Q: What does ML-r²SCAN+rVV10 give for Te55S22Ge17Se6 glass (remark: a learned potential made the glass)?
A: The formation energy per atom is -0.02 eV per atom.

Q: What does ML-hybrid DFT (HSE06) give for triclinic C18H11ClAs2S (space group P-1)?
A: The estimated band gap is 3.36 eV.

Q: What does ML-r²SCAN+rVV10 with HSE06 band edges give for CaSnF6 (11-20) covered by MgS (100)?
A: The valence band discontinuity ΔE_v (positive if higher in the film) is 5.39 eV.

Q: What does ML-DFT (r2SCAN) give for trigonal Li4B3C5 (space group P3)?
A: The formation energy from the elements is -0.25 eV per atom.